Surrogate-model predictions

Task: estimate the ML-HSE06 result for the Mn-Ga pair (Mn_i–Ga_Zn) in IGZO [#10] (atomically ordered alloy) (remark: shallow levels aren't counted).
Answer: transition level below conduction band (+2/+1) 0.75 eV

Task: estimate the ML-HSE06 result for the F-C pair (F_O–C_Ga) in β-gallium oxide (remark: shallow levels aren't counted).
Answer: transition level below conduction band (+2/0) 0.23 eV

Q: What does estimated HSE06 give for a complex of vanadium at an interstitial site and F at an interstitial site in rhombohedral lanthanum aluminate [#167] (remark: shallow levels aren't counted)?
A: The transition level below conduction band (+3/+2) is 4.08 eV.

Task: estimate the ML-estimated HSE06 result for the vacancy-Sn pair (V_N–Sn_Si) in beta-silicon nitride [#176] (remark: shallow levels aren't counted).
Answer: transition level below conduction band (-1/-3) 1.2 eV